an ML model of the study of adsorption in HSE06 (starting from r²SCAN's structures) predicts that an In2Mo2TiC2(10-10) slab (P6_3/mmc) has a C adsorption energy (HSE06) of 2.66 eV. ML-r²SCAN gives the (301) surface of LuMg4In2Ni4Sn3 (Pmmm) an OOH adsorption energy (r2SCAN) of 2.11 eV. an ML model of the study of adsorption in HSE06+D4 (starting from r²SCAN+rVV10's structures) gives a Co5DyAs2(103) slab (Immm) an adsorption energy of sulfur from HSE06 with the D4 dispersion correction of -2.32 eV. an ML model of the study of adsorption in HSE06 (starting from r²SCAN's structures) gives an AgPtLa(001) slab (Cmcm) a H adsorption energy (HSE06) of -0.43 eV. an ML model of the study of adsorption in HSE06+D4 (starting from r²SCAN's structures) gives a Pd4S(112) slab (P-42_1c) an adsorption energy of sulfur from HSE06 with the D4 dispersion correction of -1.70 eV. ML-RPBE predicts that the (10-10) surface of Ti3GaSi2 (P6/mmm) has an energy of oxygen adsorption with the revised Perdew–Burke–Ernzerhof (RPBE) functional of -1.73 eV. ML-r²SCAN gives an Al2Pd9Te(102) slab (P4/mmm) an oxygen adsorption energy calculated with the r²SCAN functional of 0.16 eV. ML-RPBE gives an In3Fe4V(110) slab (I4/mcm) an energy of nitrogen adsorption with the revised Perdew–Burke–Ernzerhof (RPBE) functional of -0.59 eV. ML-RPBE gives an IrRhFe14(112) slab (P4/mmm) an energy of carbon adsorption with the revised Perdew–Burke–Ernzerhof (RPBE) functional of 1.54 eV. ML-RPBE gives a ScCo3Si3SbAu8(331) slab (Fm-3m) an energy of hydrogen adsorption with the revised Perdew–Burke–Ernzerhof (RPBE) functional of -0.10 eV. ML-BEEF-vdW, on RPBE's structures predicts that an AuNiZn2(010) slab (P2_1/m) has an energy of adsorption E_ad of hydrogen at the BEEF-vdW level of -0.09 eV. ML-RPBE predicts that the (100) surface of TaN (Fm-3m) has a ΔE_OH* (RPBE) of -1.22 eV.